Surrogate-model predictions

With surrogate r²SCAN+rVV10, we obtain for TmIn₃ (100)/Ta₂N (101̄0) a work per unit area to separate the interface into two free surfaces of 2.79 J/m2.

Calculations on Y₂BiO₂ (001)/HfTe₂ (0001) with surrogate r²SCAN+rVV10 yield a work per unit area to separate the interface into two free surfaces of 1.69 J/m2.

With surrogate r²SCAN+rVV10, we obtain for Nb (110)/TiSb₂ (101) a work per unit area to separate the interface into two free surfaces of 3.3 J/m2.

With surrogate r²SCAN+rVV10, we obtain for SiO₂ (100) (P4₁2₁2)/LuN (100) a work per unit area to separate the interface into two free surfaces of 2.28 J/m2.

With surrogate r²SCAN+rVV10, we obtain for Zr₃AlN (010)/rhombohedral Ga₂O₃ (101̄1) (remark: this method failed a lab check: work of separation) a work per unit area to separate the interface into two free surfaces of 3.85 J/m2.

Calculations on Y(0001) on CaTiO3(001) (orthorhombic perovskite structure) with surrogate r²SCAN+rVV10 (remark: this method failed a lab check: a work of adhesion's change between two substrates) yield a reversible work per unit area to separate the interface into two free surfaces of 2.24 J/m2.

Calculations on CoPt (101)/Ta (110) with surrogate r²SCAN+rVV10 yield a work per unit area to separate the interface into two free surfaces of 5.32 J/m2.

With surrogate r²SCAN+rVV10, we obtain for NiTe₂ (0001)/TmAu (110) a work per unit area to separate the interface into two free surfaces of 1.7 J/m2.

Calculations on NiSb (101̄1)/monoclinic Al₂O₃ (100) with surrogate r²SCAN+rVV10 (remark: this method failed a lab check: work of separation) yield a work per unit area to separate the interface into two free surfaces of 0.84 J/m2.

With surrogate r²SCAN+rVV10, we obtain for Sm (0001)/Co₂FeAl (111) a work per unit area to separate the interface into two free surfaces of 3.77 J/m2.

With surrogate r²SCAN+rVV10, we obtain for R-3c LaAlO3(11-20) on F-43m ScNiBi(110) a work per unit area to separate the interface into two free surfaces of 1.12 J/m2.

With surrogate r²SCAN+rVV10, we obtain for C2/m As2Te3(100) on P21/c Ba2TiO4(10-1) a work per unit area to separate the interface into two free surfaces of 0.44 J/m2.

With surrogate r²SCAN+rVV10, we obtain for ZrMo₂ (111)/TaIr₃ (111) a work per unit area to separate the interface into two free surfaces of 5.85 J/m2.

With surrogate r²SCAN+rVV10, we obtain for ZnSe (110)/cubic PbTiO₃ (100) a work per unit area to separate the interface into two free surfaces of 0.66 J/m2.

With surrogate r²SCAN+rVV10, we obtain for Cu (100)/AlGaN₂ (110) [wurtzite (10-10)] (remark: this method failed a lab check: work of separation) a work per unit area to separate the interface into two free surfaces of 2.09 J/m2.

Calculations on CoSn (0001)/BeSe (110) with surrogate r²SCAN+rVV10 (remark: this method failed a lab check: work of separation) yield a work per unit area to separate the interface into two free surfaces of 1.13 J/m2.